Surrogate-model predictions

With ML-estimated r²SCAN+rVV10, we obtain for Ni3N (10-11) grown on cubic PbTiO3 (100) (remark: this method failed a lab check: work of separation) a work of separation (WoS) of 2.34 J m⁻².